Surrogate-model predictions

* alpha-GaN, pair made of a chlorine-for-nitrogen substitution and a tin-for-gallium substitution: surrogate hybrid DFT (HSE06) E_b (neutral pair from neutral constituents, energy released on pairing) 0.42 eV
* alpha-quartz O₂Si [P3₂21], pair made of a sulfur-for-oxygen substitution and a scandium-for-silicon substitution: ML-estimated hybrid DFT (HSE06) E_b (S_O²⁺ + Sc_Si⁺ → (S_O-Sc_Si)³⁺, energy released on pairing) 4.83 eV
* ferroelectric orthorhombic HfO₂, pair made of a lanthanum-for-hafnium substitution and the oxygen self-interstitial: ML-hybrid DFT (HSE06) E_b (neutral pair from neutral constituents, energy released on pairing) 0.83 eV
* monoclinic Ga₂O₃, pair made of a chlorine-for-oxygen substitution and a lithium interstitial: ML-predicted hybrid DFT (HSE06) E_b (Cl_O⁺ + Liᵢ⁺ → (Cl_O-Liᵢ)²⁺, energy released on pairing) -0.35 eV
* zinc-blende SiGe [F-43m], P on Ge's site next to interstitial C, an ordered alloy: estimated hybrid DFT (HSE06) E_b (n-type limit, E_F = E_c, energy released on pairing) 1.4 eV
* corundum (Al₂O₃), pair made of a lithium-for-aluminum substitution and a silicon-for-aluminum substitution: ML-estimated hybrid DFT (HSE06) E_b (neutral pair from neutral constituents, energy released on pairing) 7.26 eV
* α-quartz GeO₂ [P3₁21], pair made of a chlorine-for-oxygen substitution and a phosphorus-for-germanium substitution: ML-estimated hybrid DFT (HSE06) E_b (Cl_O⁺ + P_Ge⁺ → (Cl_O-P_Ge)²⁺, energy released on pairing) -1 eV
* BN [F-43m], Zn on B's site next to Zr on B's site: ML-estimated hybrid DFT (HSE06) E_b (Zn_B⁻ + Zr_B⁰ → (Zn_B-Zr_B)⁻, energy released on pairing) 0.28 eV
* zincblende GaP, pair made of a beryllium-for-gallium substitution and a nickel interstitial: ML-hybrid DFT (HSE06) E_b (Be_Ga⁻ + Niᵢ²⁺ → (Be_Ga-Niᵢ)⁺, energy released on pairing) 1.11 eV
* rocksalt MgO, pair made of a potassium interstitial and a potassium interstitial: ML-estimated hybrid DFT (HSE06) E_b (n-type limit, E_F = E_c, energy released on pairing) -0.23 eV
* C [Fd-3m], As on C's site next to interstitial Mn: ML-hybrid DFT (HSE06) E_b (As_C⁺ + Mnᵢ⁺ → (As_C-Mnᵢ)²⁺, energy released on pairing) -0.65 eV
* GaInO₄Zn [P2/m], pair made of a tin-for-gallium substitution and the indium self-interstitial, an ordered alloy: surrogate hybrid DFT (HSE06) E_b (Sn_Ga⁺ + Inᵢ⁺ → (Sn_Ga-Inᵢ)²⁺, energy released on pairing) -0.45 eV
* zinc-blende GaAs [F-43m], F on As's site next to Zr on Ga's site: surrogate hybrid DFT (HSE06) E_b (F_As⁰ + Zr_Ga⁺ → (F_As-Zr_Ga)⁺, energy released on pairing) 0.82 eV
* diamond cubic Si [Fd-3m], pair made of a substitutional zinc impurity and a manganese interstitial: ML-estimated hybrid DFT (HSE06) E_b (Zn_Si⁻ + Mnᵢ⁺ → (Zn_Si-Mnᵢ)⁰, energy released on pairing) 2.01 eV
* monoclinic O₂Zr [P2₁/c], pair made of a fluorine-for-oxygen substitution and an iron interstitial: estimated hybrid DFT (HSE06) E_b (F_O⁺ + Feᵢ⁻ → (F_O-Feᵢ)⁰, energy released on pairing) 0.42 eV
* tungstenite (S₂W) [P6₃/mmc], pair made of an arsenic-for-tungsten substitution and a fluorine-for-sulfur substitution: ML-estimated hybrid DFT (HSE06) E_b (E_F = E_v + E_g/2, energy released on pairing) 0.99 eV
* β-Si3N4 [P63/m], Zn on Si's site next to Zr on Si's site: estimated hybrid DFT (HSE06) E_b (Zn_Si²⁻ + Zr_Si⁻ → (Zn_Si-Zr_Si)³⁻, energy released on pairing) -0.94 eV
* 3C-SiC [F-43m], Mg on C's site next to interstitial Na: ML-estimated hybrid DFT (HSE06) E_b (neutral pair from neutral constituents, energy released on pairing) 2.16 eV
* cubic O₃Y₂ [Ia-3], pair made of a fluorine-for-oxygen substitution and a sulfur-for-oxygen substitution: ML-hybrid DFT (HSE06) E_b (F_O⁻ + S_O⁰ → (F_O-S_O)⁻, energy released on pairing) 0.37 eV
* N₂OSi₂ [Cmc2₁], pair made of a hafnium-for-silicon substitution and a vacant nitrogen site: ML-hybrid DFT (HSE06) E_b (Hf_Si⁰ + Va_N⁺ → (Hf_Si-Va_N)⁺, energy released on pairing) 1.26 eV
* 2H-Se₂W, pair made of a zinc-for-tungsten substitution and a vacant tungsten site: surrogate hybrid DFT (HSE06) E_b (neutral pair from neutral constituents, energy released on pairing) 1.56 eV
* 2H-MoS₂, pair made of a tin-for-molybdenum substitution and a hydrogen interstitial: surrogate hybrid DFT (HSE06) E_b (neutral pair from neutral constituents, energy released on pairing) 1.49 eV
* rutile (O₂Ti), pair made of a barium-for-titanium substitution and a barium-for-titanium substitution: ML-estimated hybrid DFT (HSE06) E_b (Ba_Ti²⁻ + Ba_Ti²⁻ → (Ba_Ti-Ba_Ti)⁴⁻, energy released on pairing) 0.14 eV
* bixbyite In₂O₃, pair made of a gallium-for-indium substitution and a beryllium interstitial: ML-hybrid DFT (HSE06) E_b (Fermi level at the host's own trapped hole's level, energy released on pairing) 0.28 eV